Learned estimates of DFT results for materials that may not exist.

Calculations on the interface of β-AlIn0.5Ga0.5O3 with β-Al0.75In0.5Ga0.75O3, pseudomorphic on β-In0.25Ga1.75O3(−201) with an ML model of a dielectric-dependent hybrid with spin–orbit coupling (remark: this method failed a lab check) yield a conduction band offset of β-Al0.75In0.5Ga0.75O3 with respect to β-AlIn0.5Ga0.5O3 of -0.09 eV. Calculations on Cl6ScTlV (Fmm2) with ML-r2SCAN+U+rVV10 yield an effective mass (holes) of 23.0 m_e. Calculations on cubic BeS(110)/cubic GaAs(110) with ML-r2SCAN+rVV10 with HSE06 band edges yield a valence band offset of BeS with respect to GaAs of -1.99 eV. Calculations on RbMgScS3 (Cmcm) with ML-r2SCAN, quasi-harmonic to first order yield a mean linear thermal expansion coefficient at 300 K from r2SCAN of 19.0 ppm/°C. With ML-hybrid DFT (HSE06), we obtain for Cr4NiTe4 (Pbam) an estimated E_gap of 0.00 eV. With ML-r2SCAN with HSE06 band edges, we obtain for Ca on 3C-SiC(001) (remark: this method failed a lab check) a ΦBn of 0.53 eV. With ML-DFT (r2SCAN), we obtain for O7SrTe2Zn (Ama2) a static εr of 14.0. Calculations on VSn2 on 6H-SiC(000-1) with ML-r2SCAN with HSE06 band edges (remark: this method failed a lab check) yield a ΦBn of 1.58 eV. With ML-DFT (r2SCAN), we obtain for amorphous Al42As39La19 oxide (remark: a learned potential made the glass) an estimated band gap including tail states of 3.85 eV. With ML-r2SCAN+rVV10, we obtain for Ni6Te5 (Amm2) an estimated E_gap of 0.00 eV. With ML-r2SCAN with hybrid band edges, we obtain for amorphous Al0.9Tb0.1O1.5 on monolayer MoS2 (remark: a learned potential made the glass; this method failed a lab check; 4f levels left out) a conduction band discontinuity (Al0.9Tb0.1O1.5 relative to MoS2) of 2.42 eV. Calculations on amorphous Se0.38Sb0.35Sn0.18As0.09 with ML-r2SCAN with HSE06's shift (remark: a learned potential made the glass; this method failed a lab check) yield an estimated optical band gap Eg from the Tauc plot of 0.49 eV. Calculations on the (110) surface of MgNb2O6 (Pbcn) (from the bulk band edges) with ML-DFT (r2SCAN) yield an IP of 7.67 eV. With ML-HSE06 with spin–orbit coupling, we obtain for the interface of ZnO with AlGaN (Al fraction 0.3125), pseudomorphic on ZnO(0001) (remark: this method failed a lab check) a conduction band offset of Al0.3125Ga0.6875N with respect to ZnO of 0.66 eV. Calculations on Ba4CaTiP3ClO14 (P-1) with ML-r2SCAN, quasi-harmonic to first order yield a mean linear thermal expansion coefficient at 300 K from r2SCAN of 13.4 ppm/°C. Calculations on AlB2LuO6 (R-3) with ML-DFT (r2SCAN) yield a r2SCAN electronic dielectric constant of 3.20. Calculations on BVMoO6 (P21/m) with ML-r2SCAN+U yield a ΔHf of -2.26 eV atom⁻¹. Calculations on FIn4O7Zn2 (R3m) with ML-DFT (r2SCAN) yield a compression modulus of 140 GPa. With ML-DFT (r2SCAN), we obtain for Nb2MnAu (P4/mmm) a shear modulus of 55 GPa. With ML-HSE06 with spin–orbit coupling, we obtain for the interface of AlAsSb (Sb fraction 0.875) with AlAsP (P fraction 0.1875), pseudomorphic on GaSb(001) (remark: this method failed a lab check) a valence band offset of AlAs0.125Sb0.875 with respect to AlAs0.8125P0.1875 of 0.36 eV. With ML-r2SCAN+rVV10, we obtain for R-3m AgScO2(01-12) on I4/mmm Rb2HgO2(001), fit 2 (remark: this method failed a lab check) an ideal work of separation of 0.35 J m-2. With ML-DFT (r2SCAN), we obtain for Fe4Ge6Sr (I-42m) (remark: without LO-TO splitting) an ω_max(Γ) of 314 cm^-1. With ML-hybrid DFT (HSE06), we obtain for Cu3Fe2NiO12Sb2 (Pn-3) a high-frequency dielectric constant ε∞ of 5.02. Calculations on the MnPd2Sn6Zn (107) surface (I4/mmm) with ML-DFT (r2SCAN) yield a specific surface energy of 0.66 J m-2.